All values below are estimates from a machine-learned model of what the named method would give, not calculations or measurements. Some random noise has been added.

[ML-DFT (r2SCAN)] The interfacial work of separation (both surfaces relaxed, impurity retained by the one that binds it more strongly) for Zn(0001) on CrB-structured NbB(111) with C at a coverage of 1/2 ML between them (remark: not checked against measurements) is 0.8 J m⁻².
For the N interstitial located at the SiGe(110)/Re boundary (remark: an idealized interface), we find the ML-DFT (r2SCAN) segregation energy (best interface site versus semiconductor bulk, negative values favour pile-up) to be -1.7 eV.
Applied to the C_i defect at the boundary between Si(110) and a film of Pb (remark: an idealized interface), ML-DFT (r2SCAN) gives the dopant segregation energy (best interface site relative to the semiconductor interior, negative if the interface is preferred) as -1.57 eV.
Estimated relaxed work of adhesion for the In(101)/rock salt-structured VN(001) stack with 0.86 ML of N between the layers (remark: not checked against measurements) (ML-DFT (r2SCAN)): about 0.6 J m⁻².
The entry for Pt at an interstitial site located at the Ge(001)/Gd3Si5 (AlB2 type with ordered vacancies) boundary (remark: an idealized interface) records the ML-DFT (r2SCAN) dopant segregation energy as -3.8 eV.
With the ML-DFT (r2SCAN) functional, the dopant segregation energy for Si on a host lattice site at the boundary between Ge(001) and a film of Tl (hcp) (remark: an idealized interface) works out to about 0.3 eV.
